Ag2HgGeTeS3 (space group P1, #1), neutral Hg vacancy, Hg-rich by ML-r2SCAN → energy of formation 1.44 eV
Tl4TiTe4 (space group P-1, #2) by ML-r²SCAN+rVV10 → predicted band gap 1.16 eV
SiNbOx glass (Si:Nb = 86:14) by ML-r²SCAN+rVV10 (remark: a learned potential made the glass) → elastic modulus 62 GPa
Al2Re3Si4As4 (space group I-4, #82) by an ML model of an optimally tuned hybrid with spin-orbit coupling → predicted band gap 0.64 eV
CrB on Si(001), with segregated W by ML-r2SCAN → γ_int 1.67 J/m^2
Mg4SnN4 (space group P2/m, #10) by ML-r2SCAN → shear modulus 65 GPa
hexagonal molybdenum diselenide (0001) with a cubic lead selenide (100) overlayer by ML-r²SCAN+rVV10 with HSE06 band edges → valence band offset ΔEv (positive if lower in MoSe2) 0.74 eV
CuPtCrO6 (space group C2/c) by ML-r²SCAN+U → plasma energy ħω_p 1.15 eV
Li3Y3ZrScAgTe10 (space group Pmn21) by ML-HSE06 → predicted band gap 1.05 eV
bilayer Mg2Ga2Se5 by ML-r²SCAN+rVV10 (remark: this method failed a lab check) → work of separation 0.250 J/m^2
KHB2P2O9 (space group P21/c, #14) by ML-r2SCAN → shear modulus 29.3 GPa
β-(InxGa1−x)2O3 (x = 0.125)/β-AlInxGa1−xO3 (x = 0.25) heterostructure, strained to β-Ga2O3 (010) by an ML model of a dielectric-dependent hybrid + SOC (remark: this method failed a lab check) → conduction band offset ΔEc (positive if lower in β-In0.25Ga1.75O3) 0.86 eV